At the ML-r2SCAN level, HfTiNi2 intermetallic in Immm shows a K0 of 162 GPa.
According to ML-HSE06, S vacancy in ZnS in F-43m (remark: further charges may be stable) has an acceptor ionization energy (0/-1) of 3.02 eV.
According to ML-r2SCAN+rVV10, AuGe12Sn16P3 in P1 has an estimated Eg of 0.00 eV.
According to ML-r2SCAN with hybrid band edges, Si covered by amorphous Ga0.7Al0.3O1.5 (remark: a learned potential made the glass; this method failed a lab check) has a CBO (insulator minus the semiconductor) of -0.15 eV.
At the ML-HSE06 level, CuPdZr2F11 in C2/m shows an estimated Eg of 1.33 eV.
According to ML-r2SCAN and r2SCAN+rVV10, NF7C in Cm has a total (electronic + ionic) dielectric constant of 3.62.
According to ML-r2SCAN, Gd16Ge15OsO56 in R-3m has an estimated Eg of 0.81 eV.
According to ML-r2SCAN, a (111) slab of Ti2HfIn intermetallic in Fm-3m has a workfunction of 4.01 eV.
At the ML-r2SCAN+rVV10 level, a Pd7Se2(001) (P2_1/c)/BaHfN2(001) (P4/nmm) stack (remark: this method failed a lab check) shows an ideal work of separation of 1.74 J m⁻².
At the ML-r2SCAN+rVV10 with HSE06 band edges level, a film of Cd(0001) on orthorhombic perovskite-structured SrHfO3(001) shows a φBn of 2.02 eV.
At the ML-r2SCAN level, the Sc3O4Br (100) surface in P2_1/m shows a valence band maximum below the vacuum level of 7.41 eV.
According to ML-r2SCAN and r2SCAN+rVV10, Ca4GeSe5 in I4 has a total (electronic + ionic) dielectric constant of 27.4.
At the ML-r2SCAN+rVV10 level, P42/nmc ZrO2(001) on P4/nmm PrOBr(001) (remark: this method failed a lab check) shows an ideal work of separation of 0.38 J m⁻².
At the ML-r2SCAN level, KLuCd2S4 (potassium lutetium cadmium sulfide) in P-3m1 shows a r2SCAN high-frequency relative permittivity of 5.00.
According to ML-r2SCAN, Ca3Zr8In3SnRh6 in Fm-3m has a Drude plasma frequency of 1.98 eV.
At the ML-r2SCAN+rVV10 level, amorphous Pb46Sb24P13Se17 (remark: a learned potential made the glass) shows a formation energy of -0.13 eV per atom.